Estimated by a model fitted to DFT

## Cr$_{3}$C(011) on LuMg(100)
estimated r2SCAN+rVV10 results
work of separation: 3.89 J/m²

## Ta(110) on Mo$_{2}$C(101)
estimated r2SCAN+rVV10 results
work of separation: 4.97 J/m²